Machine-learning estimates for known or invented materials (not simulated directly):

rhombohedral Ba4TaCo2Tc [R3m] / ML-r2SCAN+rVV10 / shear modulus 7 GPa
orthorhombic Mo2GeS6 [Aem2] / ML-r2SCAN+rVV10 / shear modulus 25 GPa
orthorhombic YTlSn [Cmcm] / ML-r2SCAN+rVV10 / shear modulus 29 GPa
orthorhombic Fe5Ga6 [Immm] / ML-DFT (PBEsol) / shear modulus 76 GPa
monoclinic K2BeSiO4 [P21/c] / ML-r2SCAN meta-GGA / shear modulus 41 GPa
tetragonal Sr8YZr8Sc7P16 [I-4m2] / ML-r2SCAN meta-GGA / shear modulus 41 GPa
monoclinic CaRuF5 [P21/c] / ML-r2SCAN+D4 / shear modulus 24 GPa
hexagonal PoSe2 [P-62m] / ML-r2SCAN+D4 / shear modulus 13 GPa